Surrogate-model predictions

ML-predicted r²SCAN+rVV10 run on Fm-3m LaSe(100)/Fm-3m YN(100) stack (remark: this method failed a lab check: work of separation) finished: separation work = 0.8 J m-2